Predictions of a model fitted to DFT (not first-principles results)

With ML-r²SCAN with hybrid band edges, we obtain for amorphous B0.6Lu0.4O1.5 on monolayer WSe2 (remark: a learned potential made the glass; this method failed a lab check) a conduction band offset (B0.6Lu0.4O1.5 minus WSe2) of 2.3 eV.
Calculations on a-B0.6Y0.4O1.5 on InGaAs2 with ML-r²SCAN with hybrid band edges (remark: a learned potential made the glass; this method failed a lab check) yield a conduction band offset (B0.6Y0.4O1.5 minus InGaAs2) of 3.8 eV.
Calculations on a-Ge0.9Hf0.1O2 on MoTe2 monolayer with ML-r²SCAN with hybrid band edges (remark: a learned potential made the glass; this method failed a lab check) yield a conduction band offset (Ge0.9Hf0.1O2 minus MoTe2) of 0.3 eV.
Calculations on a-Ta2O5 on Si3Ge with ML-r²SCAN with hybrid band edges (remark: a learned potential made the glass; this method failed a lab check) yield a conduction band offset (Ta2O5 minus Si3Ge) of 0.8 eV.
With ML-r²SCAN with hybrid band edges, we obtain for a-Al0.9Ge0.1O0.91N0.39 on 4H-SiC (remark: a learned potential made the glass; this method failed a lab check) a conduction band offset (Al0.9Ge0.1O0.91N0.39 minus 4H-SiC) of 0.4 eV.
Calculations on a-Zr0.6Sc0.4O1.8 on WSe2 monolayer with ML-r²SCAN with hybrid band edges (remark: a learned potential made the glass; this method failed a lab check) yield a conduction band offset (Zr0.6Sc0.4O1.8 minus WSe2) of 1.4 eV.
Calculations on a-Nd0.6Hf0.4Se1.7 on GaN with ML-r²SCAN with hybrid band edges (remark: a learned potential made the glass; this method failed a lab check; 4f levels left out) yield a conduction band offset (Nd0.6Hf0.4Se1.7 minus GaN) of 0.9 eV.
Calculations on a-Hf0.8P0.2O2.1 on MoSe2 monolayer with ML-r²SCAN with hybrid band edges (remark: a learned potential made the glass; this method failed a lab check) yield a conduction band offset (Hf0.8P0.2O2.1 minus MoSe2) of 2.0 eV.
Calculations on a-AlO0.91N0.39 on GaN with ML-r²SCAN with hybrid band edges (remark: a learned potential made the glass; this method failed a lab check) yield a conduction band offset (Al1O0.91N0.39 minus GaN) of 2.0 eV.
With ML-r²SCAN with hybrid band edges, we obtain for a-P0.7Hf0.3O2.35 on Si (remark: a learned potential made the glass; this method failed a lab check) a conduction band offset (P0.7Hf0.3O2.35 minus Si) of 3.2 eV.
With ML-r²SCAN with hybrid band edges, we obtain for a-Ga0.6Nb0.4O1.9 on 4H-SiC (remark: a learned potential made the glass; this method failed a lab check) a conduction band offset (Ga0.6Nb0.4O1.9 minus 4H-SiC) of 0.0 eV.
Calculations on a-Si0.8P0.2O2.1 on InP with ML-r²SCAN with hybrid band edges (remark: a learned potential made the glass; this method failed a lab check) yield a conduction band offset (Si0.8P0.2O2.1 minus InP) of 4.5 eV.
Calculations on amorphous Ga0.8Zr0.2O1.16N0.29 on SiGe3 with ML-r²SCAN with hybrid band edges (remark: a learned potential made the glass; this method failed a lab check) yield a conduction band offset (Ga0.8Zr0.2O1.16N0.29 minus SiGe3) of 0.5 eV.
Calculations on a-BO0.6N0.6 on WS2 monolayer with ML-r²SCAN with hybrid band edges (remark: a learned potential made the glass; this method failed a lab check) yield a conduction band offset (B1O0.6N0.6 minus WS2) of 2.6 eV.
Calculations on a-Se2Ta2O7 on GaN with ML-r²SCAN with hybrid band edges (remark: a learned potential made the glass; this method failed a lab check) yield a conduction band offset (Se2Ta2O7 minus GaN) of 1.3 eV.
Calculations on a-Ta0.8Y0.2O2.3 on 4H-SiC with ML-r²SCAN with hybrid band edges (remark: a learned potential made the glass; this method failed a lab check) yield a conduction band offset (Ta0.8Y0.2O2.3 minus 4H-SiC) of 0.3 eV.